amorphous Hf38La32Al26Ba4 oxide by ML-r²SCAN+rVV10 (remark: a learned potential made the glass) => Young modulus 106 GPa
Al$_2$O$_3$–SiO$_2$–ZrO$_2$ glass (33.3 mol% Al$_2$O$_3$, 38.7 mol% SiO$_2$, 28 mol% ZrO$_2$) by ML-r²SCAN+rVV10 (remark: a learned potential made the glass) => Young modulus 114 GPa
Y$_{53}$B$_{47}$ glass (at.%) by ML-r2SCAN (remark: a learned potential made the glass; the modulus is about 15% above a fully relaxed glass's) => Young modulus 64 GPa
Mo$_{52}$W$_{40}$Zr$_8$ glass (at.%) by ML-r2SCAN (remark: a learned potential made the glass; the modulus is about 15% above a fully relaxed glass's) => Young modulus 172 GPa
Y$_2$O$_3$–ZrO$_2$–WO$_3$ glass (37 mol% Y$_2$O$_3$, 38.4 mol% ZrO$_2$, 24.7 mol% WO$_3$) by ML-r²SCAN+rVV10 (remark: a learned potential made the glass) => Young modulus 105 GPa
Al$_2$O$_3$–CaO–HfO$_2$ glass (32.5 mol% Al$_2$O$_3$, 55.6 mol% CaO, 11.9 mol% HfO$_2$) by ML-r²SCAN+rVV10 (remark: a learned potential made the glass) => Young modulus 99 GPa
amorphous Ge32P8Se60 by ML-r²SCAN+rVV10 (remark: a learned potential made the glass) => Young modulus 19 GPa
Ta$_2$O$_5$–SiO$_2$ glass (68.1 mol% Ta$_2$O$_5$, 31.9 mol% SiO$_2$) by ML-r²SCAN+rVV10 (remark: a learned potential made the glass) => Young modulus 85 GPa
In$_5$N$_7$O$_{88}$ glass (at.%, 2.609 g/cm3) by ML-r²SCAN+rVV10 (remark: a learned potential made the glass) => Young modulus 140 GPa
TiO$_2$–HfO$_2$–La$_2$O$_3$–SiO$_2$ glass (44.4 mol% TiO$_2$, 40.2 mol% HfO$_2$, 5.8 mol% La$_2$O$_3$, 9.5 mol% SiO$_2$) by ML-r²SCAN+rVV10 (remark: a learned potential made the glass) => Young modulus 118 GPa
SiO$_2$–B$_2$O$_3$–P$_2$O$_5$ glass (75.8 mol% SiO$_2$, 15.5 mol% B$_2$O$_3$, 8.7 mol% P$_2$O$_5$) by ML-r²SCAN+rVV10 (remark: a learned potential made the glass) => Young modulus 51 GPa
Fe$_{85}$Co$_{10}$Nb$_5$ glass (at.%) by ML-r2SCAN (remark: a learned potential made the glass; the modulus is about 15% above a fully relaxed glass's) => Young modulus 150 GPa